Neural-network predictions for possibly hypothetical materials (not simulated directly):

ML-r²SCAN with HSE06's shift run on non-crystalline TiO₂-BaO-ZrO₂-SnO₂ (28 mol% BaO, 18 mol% ZrO₂ and 15 mol% SnO₂, balance TiO₂) (remark: a learned potential made the glass; this method failed a lab check) finished: estimated band gap energy by the Tauc method = 4.51 eV